Surrogate-model predictions for materials that may not exist (not first-principles results).

[ML-r²SCAN+rVV10] bilayer TaO(OH) (remark: this method failed a lab check): interfacial work of separation = 0.695 J/m2
[ML-hybrid DFT (HSE06)] triclinic B24H18N6 [P-1]: estimated electronic band gap = 5.00 eV
[ML-r²SCAN+rVV10] Hf-terminated SrHfO3(010) (orthorhombic perovskite structure) with an Al3Sc(111) overlayer (remark: this method failed a lab check): ideal work of separation (W_sep) = 1.25 J/m2
[ML-r²SCAN with HSE06 band edges] trigonal ordered MgSe0.5S0.5 [P3m1], F_S center, defect formation energy minimized over growth conditions (remark: further charges may be stable): formation energy for E_F in the middle of the band gap = 0.69 eV
[ML-r²SCAN+U] rhombohedral NiSeO3 [R-3]: bulk modulus B_0 = 54 GPa
[ML-DFT (r2SCAN)] MgBe2O3 [Cmc21]: ε_inf = 2.92
[ML-r²SCAN+rVV10] tetragonal WTe4Cl6 [P42/mnm]: conduction-band effective mass = 1.77 m_0
[ML-DD-RSH-CAM] orthorhombic Al2MgSiN4 [Cmc21]: estimated electronic band gap = 6.17 eV
[ML-DFT (r2SCAN)] amorphous 45.7B2O3·26.4SiO2·18.6CaO·9.3Al2O3 (remark: a learned potential made the glass): dielectric constant κ (static) = 5.18
[ML-r²SCAN+rVV10] Fm-3m Cu(110) on Pna21 MgSiN2(010) (remark: this method failed a lab check): separation work = 1.76 J/m2
[ML-hybrid DFT (HSE06)] monoclinic MnH27C13Se6N9O5 [P2/c]: ε_inf = 2.93
[ML-r²SCAN+rVV10] (12-1) monoclinic YAs2 surface [P21/c], from the bulk band edges: valence band maximum below the vacuum level = 4.31 eV
[ML-r²SCAN+rVV10] monoclinic RbSbGeSe4 [Pm]: hole eff. mass = 1.28 m_0
[ML-r²SCAN+rVV10 with HSE06 band edges] P42/n Hf3Ge(100) on P42/mnm SnO2(100) (remark: this method failed a lab check): E_c − E_F at the interface = -0.61 eV
[ML-r²SCAN+rVV10 with HSE06 band edges] R-3m RbLaO2(0001)/I4/mcm SrS2(112) heterojunction: valence band offset of the film with respect to the substrate = 1.04 eV
[ML-DFT (r2SCAN)] FePt6Al [P4/mmm], (113) surface: surface formation energy = 1.97 J/m2